Output of a DFT surrogate for materials that may not exist

[ML-r2SCAN+D4] ZnGaAs3 in Pnn2: shear modulus = 37.6 GPa
[ML-r2SCAN+rVV10 with HSE06 band edges] perovskite CaSnO3 (010) on InP (100), lattice match 2: valence offset (film less substrate) = -2.14 eV